Surrogate-model predictions for materials that may not exist:

formula & space group & method & result \\
\hline
Mg6Rh5In & Immm & ML-r2SCAN meta-GGA & reflectance (633 nm) 65.3 % \\
RbYMo$_2$O$_8$ & P$\bar{3}$m1, #164 & ML-r2SCAN shifted to the HSE06 gap & predicted onset above band gap 0.121 eV \\
Na$_2$PuNi$_4$Te$_6$Pd & Cmm2, #35 & ML-r2SCAN+rVV10 & cohesive energy 3.74 eV/atom \\
La$_{10}$H$_{10}$I$_9$Br$_6$Cl$_5$ & P$\bar{1}$, #2 & ML-r2SCAN+rVV10 & cohesive energy with spin-orbit coupling 4.03 eV/atom \\